According to ML-r2SCAN+rVV10, La₅Y₂Sn₂Se₉ (P4̄2m) has a g(E_F) of 0.275 per eV per atom.